formula, symmetry, system, theory, remark, result
Ti6Al2V4Ga3Se24, Pna21, -, ML-r²SCAN, -, average electron effective mass 3.2 m₀
Zn (0001)/1L GaS contact, -, -, ML-r²SCAN+rVV10 with HSE06 band edges, this method failed a lab check, ΦBn 0.64 eV
(1 1 0)-oriented WRu2Sn surface, Fm-3m, -, ML-RPBE, -, "CO adsorption energy using the revised PBE functional of Hammer, Hansen and Nørskov -1.69 eV"
(1 1 3)-oriented NiPd14Ag surface, Amm2, -, an ML model of the study of adsorption in HSE06 (starting from r²SCAN's structures), -, energy of sulfur adsorption with the Heyd–Scuseria–Ernzerhof (HSE06) functional -1.79 eV
(1 0 0)-oriented MgPdSb surface, F-43m, -, ML-r²SCAN, -, electron work function 4.30 eV
Ir (111)/1L InSe contact, -, -, ML-r²SCAN+rVV10, -, work of separation without relaxation 0.91 J m⁻²
NaCrNpSe6, P-31c, -, ML-HSE, -, estimated band-gap energy 0.09 eV
Pd (palladium), -, copper dissolved at low concentration, ML-r²SCAN, -, heat of solution ΔH_sol from the pure element -0.19 eV
YPd8Mg2, C2/m, -, ML-r²SCAN, -, plasma frequency ωp 3.75 eV
(1 0 5)-oriented Sr4ZrP5 surface, Immm, -, ML-r²SCAN, -, electron work function 3.55 eV
"Pm-3m HfIr3 (111) deposited on Pnma BaI2 (101), coincidence cell 3", -, -, ML-r²SCAN+rVV10, this method failed a lab check, work of separation W_sep 1.03 J m⁻²
"Fm-3m AgCl (100)/R-3m TlBiS2 (0001), coincidence cell 2", -, -, ML-r²SCAN+rVV10 with HSE06 band edges, -, VBM of the film relative to the substrate -1.08 eV
Ag2GeSiS4, C2/c, -, ML-r²SCAN, -, average electron effective mass 0.71 m₀
Cs3BaZrSbTe3, P21/c, temperature: 300, ML-r²SCAN, -, mean κ_lat at 300 K with no phonon–isotope scattering (r2SCAN phonon BTE) 0.240 W/m-K
RbTlTe2, I-42d, "thallium-on-rubidium antisite, under the most favorable growth conditions for the defect", ML-r²SCAN+rVV10 with HSE06 band edges, further charges may be stable, defect formation energy with EF halfway between the VBM and CBM 0.54 eV
Na3TaBeHg3S8, I-42m, "S(i) migration, path: the easiest", ML-HSE06 on a learned potential's paths, -, Em 0.61 eV
CsCeP4O12, P21, -, "ML-HSE06, on the structure from r²SCAN+U", -, electronic dielectric constant 2.48
two-layer ZnAl2S4 (bulk space group 160), -, -, ML-r²SCAN+rVV10, this method failed a lab check, ideal work of separation 0.449 J m⁻²
film of crystalline Ti3HfC4 on amorphous ZrO2, -, -, ML-r²SCAN, a learned potential made the glass; this method failed a lab check, effective metal work function 4.65 eV
P-3m1 PtS2(0001) on Fm-3m Mg2Si(110), -, -, ML-r²SCAN+rVV10, this method failed a lab check, work of separation W_sep 0.73 J m⁻²
Ia-3 Y2O3 (110) with a Fm-3m Pt (111) overlayer, -, -, ML-r²SCAN+rVV10 with HSE06 band edges, this method failed a lab check, ΦBn 2.85 eV
(2 1 0)-oriented ZrCrSi surface, Pnma, -, ML-r²SCAN, -, electron work function 4.25 eV
HgSnF6, R-3, "(0001) surface, from the bulk band edges", ML-HSE, -, ionization potential 11.04 eV
LiZr2N3, P-3m1, -, ML-r²SCAN, -, bulk modulus B0 144 GPa